Output of a DFT surrogate for known or invented materials (not first-principles results):

SbB<sub>3</sub>O<sub>6</sub> in Cc, Hf<sub>Sb</sub> defect | ML-HSE06 (remark: further charges may be stable) | ε(0/+1) − E<sub>v</sub>: 4.13 eV
yttrium niobate in C2/c, F<sub>O</sub> defect | ML-r²SCAN with HSE06 band edges (remark: further charges may be stable) | ε(0/+1) − E<sub>v</sub>: 4.07 eV
calcium telluride in Fm-3m, F<sub>Te</sub> defect | ML-DD-RSH-CAM (remark: further charges may be stable) | ε(0/+1) − E<sub>v</sub>: 2.50 eV
C<sub>5</sub>H<sub>8</sub>N<sub>2</sub>O<sub>5</sub> in P-1, Te<sub>O</sub> defect | ML-DD-RSH-CAM (remark: further charges may be stable) | ε(0/+1) − E<sub>v</sub>: 2.78 eV
MgIn<sub>2</sub>SnP<sub>4</sub> in I-42m, Zr<sub>In</sub> defect | ML-HSE06 (remark: further charges may be stable) | ε(0/+1) − E<sub>v</sub>: 1.47 eV
AgCd<sub>2</sub>AlTe<sub>4</sub> in I-42m, Mg<sub>Al</sub> defect | ML-DD-RSH-CAM (remark: further charges may be stable) | ε(0/+1) − E<sub>v</sub>: 0.01 eV
MgSnAsP in I2<sub>1</sub>2<sub>1</sub>2<sub>1</sub>, Sb<sub>Sn</sub> defect | ML-DD-RSH-CAM (remark: further charges may be stable) | ε(0/+1) − E<sub>v</sub>: 1.59 eV
Ca<sub>2</sub>Hf<sub>7</sub>O<sub>16</sub> in P-31c, V<sub>O</sub> defect | ML-r²SCAN with HSE06 band edges (remark: further charges may be stable) | ε(0/+1) − E<sub>v</sub>: 4.09 eV